| Formula | Symmetry | Case | Theory | Result |
|---|---|---|---|---|
| SnIn12Tm4Ge7 | R-3m, rhombohedral | (11-20) slab | ML-r2SCAN | surface energy 0.66 J/m2 |
| AgC3N3H4Br | P-1, triclinic | - | ML-r2SCAN+rVV10 | shear modulus 7.8 GPa |